## Ti3VO6 (C2/m), (10-1) surface
ML-r2SCAN results
vacuum work function: 3.25 eV